{"compound": "La3FeB7", "space_group": "Cmcm", "method": "ML-DFT-r2SCAN", "TD [K]": 548}
{"compound": "Ca₄CuAg₃", "space_group": "P4/mmm, #123", "method": "ML-DFT-r2SCAN", "TD [K]": 219}
{"compound": "Ac6CHf2N", "space_group": "Fm-3m", "method": "ML-r²SCAN+rVV10", "TD [K]": 196}
{"compound": "SrNiZn₃", "space_group": "Cmcm, #63", "method": "ML-DFT-r2SCAN", "TD [K]": 238}
{"compound": "Sr₂AuMgSb₂", "space_group": "P-6m2, #187", "method": "ML-DFT-r2SCAN", "TD [K]": 218}
{"compound": "Sc₆Fe₅Ta", "space_group": "Cmmm, #65", "method": "ML-DFT-r2SCAN", "TD [K]": 287}
{"compound": "La₂ZrAu₂", "space_group": "Cmcm, #63", "method": "ML-DFT-r2SCAN", "TD [K]": 163}
{"compound": "SrGd₃In₂", "space_group": "Pmm2, #25", "method": "ML-DFT-r2SCAN", "TD [K]": 198}
{"compound": "Zr₁₀AuBi₆", "space_group": "P-31m, #162", "method": "ML-DFT-r2SCAN", "TD [K]": 260}
{"compound": "LaMgSi", "space_group": "I4/mmm, #139", "method": "ML-DFT-r2SCAN", "TD [K]": 357}
{"compound": "La8NiIr5", "space_group": "I-4", "method": "ML-DFT-r2SCAN", "TD [K]": 153}
{"compound": "Ca₃FeTa₃C₈", "space_group": "R-3m, #166", "method": "ML-DFT-r2SCAN", "TD [K]": 532}
{"compound": "Sr₄Cu₂Al₃", "space_group": "C2/m, #12", "method": "ML-DFT-r2SCAN", "TD [K]": 234}
{"compound": "K3La3PuO8", "space_group": "P3", "method": "ML-DFT-r2SCAN", "TD [K]": 301}
{"compound": "Ti₃CAs", "space_group": "Cmcm, #63", "method": "ML-DFT-r2SCAN", "TD [K]": 610}
{"compound": "InSn₃Ge₂Ir₁₂", "space_group": "R3m, #160", "method": "ML-DFT-r2SCAN", "TD [K]": 314}
{"compound": "CeFe₂GaSi", "space_group": "P4/nmm, #129", "method": "ML-DFT-r2SCAN", "TD [K]": 346}
{"compound": "TaPd₉Al₂", "space_group": "P4/mmm, #123", "method": "ML-DFT-r2SCAN", "TD [K]": 357}
{"compound": "Ir₇Ge", "space_group": "Fm-3m, #225", "method": "ML-DFT-r2SCAN", "TD [K]": 413}
{"compound": "NaTiS₂ (sodium titanium disulfide)", "space_group": "R-3m, #166", "method": "ML-DFT-r2SCAN", "TD [K]": 461}
{"compound": "Ba₂CuZrS₅", "space_group": "Cmc2₁, #36", "method": "ML-r²SCAN+rVV10", "TD [K]": 260}
{"compound": "SrCuZn₂Al", "space_group": "Imm2, #44", "method": "ML-DFT-r2SCAN", "TD [K]": 281}
{"compound": "TbIrP", "space_group": "Pnma, #62", "method": "ML-DFT-r2SCAN", "TD [K]": 328}
{"compound": "In5Zr5Nb4N6", "space_group": "P3m1", "method": "ML-DFT-r2SCAN", "TD [K]": 435}
{"compound": "Zr₅Sb₃", "space_group": "P6₃/mcm, #193", "method": "ML-r²SCAN+rVV10", "TD [K]": 262}
{"compound": "Hf2TiSe6", "space_group": "C2/m", "method": "ML-r²SCAN+rVV10", "TD [K]": 204}
{"compound": "Hf₃Zn₃Pd₁₆S₉", "space_group": "R-3, #148", "method": "ML-DFT-r2SCAN", "TD [K]": 255}
{"compound": "La₂Pt₄GaSi₃", "space_group": "P-4m2, #115", "method": "ML-DFT-r2SCAN", "TD [K]": 262}
{"compound": "HfVMo₄", "space_group": "Cmmm, #65", "method": "ML-DFT-r2SCAN", "TD [K]": 393}
{"compound": "Ba5YSc3As4Se3", "space_group": "I4/mmm", "method": "ML-DFT-r2SCAN", "TD [K]": 236}
{"compound": "CuRuO₄", "space_group": "I4₁md, #109", "method": "ML-DFT-r2SCAN", "TD [K]": 546}
{"compound": "Mg₅Pd₅Sb", "space_group": "Pmm2, #25", "method": "ML-r²SCAN+rVV10", "TD [K]": 262}